crystal, space group, system, functional, remark, result
Ni24VTaGe6, "I-4m2, No. 119", -, ML-r²SCAN, -, shear elastic modulus 90 GPa
K3SbSe4, "Pnma, No. 62", (230) surface, ML-r2SCAN+rVV10, -, γ_surf 0.30 J/m2
Ia-3 Sc2O3(100) on P63/mmc MoTe2(0001), -, -, ML-r2SCAN+rVV10, this method failed a lab check, work of separation (WoS) 0.46 J/m2
HgFeCu2S4, "I-42m, No. 121", "interstitial Cu (Cu_i) diffusion, ion charge: 1, path: the easiest", ML-r2SCAN on a learned potential's paths, -, migration barrier 0.16 eV
La2O, "R-3m, No. 166", -, ML-r²SCAN, -, shear elastic modulus 17.4 GPa
V2Cr2O11, Pmn21, -, ML-r²SCAN, -, r2SCAN high-frequency relative permittivity 5.06
KOH·H2O, Cmc21, Sr on K's site, ML-r2SCAN with HSE06 band edges, further charges may be stable, (+/0) charge transition level above the VBM 6.32 eV
"Fm-3m Na2Se(111) on I41/a SrAu2O4(110), fit 2", -, -, ML-r2SCAN+rVV10 with HSE06 band edges, -, ΔEv (Na2Se relative to SrAu2O4) 0.48 eV
PdFe7CrTh2N5, "P-1, No. 2", -, ML-r²SCAN, -, predicted bandgap energy 0.00 eV
IrGe/GaN(10-10) interface, -, -, ML-r2SCAN with HSE06 band edges, this method failed a lab check, n-type Schottky barrier 1.06 eV
Cu2ZnSnS4, I-42m, P on Sn's site, ML-HSE, further charges may be stable, (+/0) charge transition level above the VBM 0.95 eV
monolayer MoS2 on TiN(100), -, -, ML-r2SCAN+rVV10 with HSE06 band edges, this method failed a lab check, n-type Schottky barrier 0.13 eV
PbSe, "Cmcm, No. 63", V_Se center, ML-r2SCAN+rVV10 with HSE06 band edges, further charges may be stable, (+/0) charge transition level above the VBM 0.96 eV
Cu4Te2SeCl, "I-42m, No. 121", -, ML-r2SCAN+rVV10, -, formation energy per atom -0.21 eV per atom
NiZn2Gd5O11, "Pm, No. 6", "V_O⁰ center, O-rich growth conditions", ML-r²SCAN, -, defect formation energy 2.02 eV
Zn15Cd, "P-6m2, No. 187", -, ML-r2SCAN+rVV10, -, intraband plasma frequency 7.53 eV
Mg4TaV3O4, P31m, -, ML-r²SCAN, -, bulk resistivity at room temperature 43.1 μΩ cm
Rh2Sn/BAs(001) interface, -, -, ML-r²SCAN, -, interfacial energy σ 0.64 J/m2
SnIn5Mg6, "Immm, No. 71", -, ML-GGA-PBEsol, -, K0 47.3 GPa
WSi2(110)/single-layer Bi2Se3, -, -, ML-r2SCAN+rVV10, -, unrelaxed work of adhesion 1.46 J/m2
film of Pd(111) on N-ended tungsten carbide-structured TaN(10−12), -, -, ML-r2SCAN+rVV10, this method failed a lab check, interfacial cleavage energy 2.37 J/m2
Li4RbCsSb2, "Pmm2, No. 25", "Zn_Li center, optimal growth conditions for forming the defect", ML-r2SCAN with HSE06 band edges, further charges may be stable, energy of defect formation with the Fermi level at the gap centre 0.68 eV
Ti2PbBaO6, "P2_1/c, No. 14", (001) surface, ML-r2SCAN+rVV10, -, valence band maximum below the vacuum level 4.63 eV
C4H2N3S2, "P-3, No. 147", -, ML-r²SCAN, -, electron effective mass m* 4.5 m_e